compound; symmetry; theory; remark; top zone-centre optical mode [1/cm]
LiScSiO4; Pbcn; ML-r²SCAN; without LO-TO splitting; 1030
LiZr2(AsO4)3; R-3c; ML-r²SCAN; without LO-TO splitting; 1009